Estimates for ideal, clean interfaces

rock salt-structured KBr(110) covered by Sn(100) by ML-predicted r2SCAN+rVV10 (remark: this method failed a lab check: a work of adhesion's change between two substrates) -> separation work 0.31 J/m^2